BaSeGe (P63/mmc), (10-10) surface
functional: ML-r2SCAN
surface energy: 0.36 J/m²

SiGe(001) contacted by ZrAg
functional: ML-r2SCAN with HSE06 band edges
remark: this method failed a lab check
electron barrier: 0.45 eV

Cs6Mo3N10Cl5O3 (P1, no. 1)
functional: ML-r2SCAN
electron effective mass: 16.3 electron masses

amorphous Mn0.4Co0.3Fe0.18Al0.12
functional: ML-r2SCAN
remark: a learned potential made the glass; the modulus is about 15% above a fully relaxed glass's
Young's modulus: 133 GPa

Fm-3m Pt(111) on R3c LiTaO3(11-20)
functional: ML-r2SCAN+rVV10 with HSE06 band edges
remark: this method failed a lab check
electron barrier: 2.03 eV

CsK3LiTi4Ag3S12 (P-1, no. 2)
functional: ML-HSE06
estimated band gap: 2.42 eV

HgZn4Se5(100) surface (P2_1, no. 4)
functional: ML-r2SCAN+rVV10
ionization energy: 5.93 eV

bilayer of Bi2Te2S
functional: ML-r2SCAN+rVV10
remark: this method failed a lab check
work of separation: 0.289 J/m²